Estimates from a network trained on simulations for known or invented materials (not first-principles results)

| compound | method | remark | Schottky barrier height for electrons [eV] |
|---|---|---|---|
| Pt(110) [Fm-3m]/InSe(0001) [P6_3/mmc] stack | ML-r²SCAN+rVV10 with HSE06 band edges | this method failed a lab check | 0.16 |
| Pm-3m TiTc(110) on F-43m SiGe(110) | ML-r²SCAN+rVV10 with HSE06 band edges | this method failed a lab check | 0.65 |